Estimated by a model fitted to DFT

crystal & theory & ideal work of separation [J m⁻²] \\
\hline
antifluorite K$_{2}$S(110) on zinc-blende AlSb(110) & ML-estimated r2SCAN+rVV10 & 0.56 \\
I41/amd Mo2N(100) on Fm-3m ScSb(100) & ML-estimated r2SCAN+rVV10 & 2.35 \\
P63/mmc MnAs(10-10) on Pnma Ni2Si(101) & ML-estimated r2SCAN+rVV10 & 2.41 \\
hexagonal Zn(10-10) on cubic ScB$_{12}$(111) & ML-estimated r2SCAN+rVV10 & 2.44 \\